Surrogate-model predictions

crystal; theory; remark; ideal work of separation [J/m²]
cubic TaC(100)/monoclinic V₂O₅(001); surrogate r2SCAN+rVV10; this method failed a lab check: work of separation; 1.4
Pmmn CuTe(001) on I23 Bi12GeO20(110); surrogate r2SCAN+rVV10; this method failed a lab check: work of separation; 0.23
orthorhombic SrZrO₃(101)/cubic NaCl(100); surrogate r2SCAN+rVV10; -; 1.1
cubic OsSi(110)/cubic SrTiO₃(110); surrogate r2SCAN+rVV10; -; 1.72
orthorhombic ZrSi(010)/rhombohedral Bi₂Te₃(0001); surrogate r2SCAN+rVV10; this method failed a lab check: work of separation; 0.59
hexagonal Hf(0001)/tetragonal Ni₂B(211); surrogate r2SCAN+rVV10; -; 5.1
Fm-3m HoTe(100) on P4/mbm Mo3B2(100); surrogate r2SCAN+rVV10; -; 2.58
P63/mmc Hf(10-11) on R-3m CuRhO2(01-12); surrogate r2SCAN+rVV10; this method failed a lab check: work of separation; 4.48
hexagonal Ta₃AlC₂(0001)/cubic Cu₃TaSe₄(110); surrogate r2SCAN+rVV10; this method failed a lab check: work of separation; 1.72
rhombohedral MgPSe₃(0001)/4H SiC(0001)A; surrogate r2SCAN+rVV10; -; 0.86
hexagonal TiB₂(101̄1)/bcc Na(110); surrogate r2SCAN+rVV10; -; 1.35
hexagonal Tc(0001)/cubic LaSb(100); surrogate r2SCAN+rVV10; -; 2.27
orthorhombic Ir₃Si₄(100)/cubic LaS(100); surrogate r2SCAN+rVV10; -; 1.76
Im-3m Nb(110) on C2/c Li3TaO4(001); surrogate r2SCAN+rVV10; this method failed a lab check: work of separation; 1.36
monoclinic Pt₃Si(101̄)/cubic Pd₃Sn(110); surrogate r2SCAN+rVV10; -; 3.17
orthorhombic HfSi₂(010)/rhombohedral LiPb(101̄1); surrogate r2SCAN+rVV10; -; 2.32